Compound & Symmetry & Functional & Bulk modulus [GPa] \\
\hline
(H$_{3}$O)$_{4}$HfRuF$_{12}$ & P$\bar{1}$, no. 2 & ML-r2SCAN+rVV10 & 19.3 \\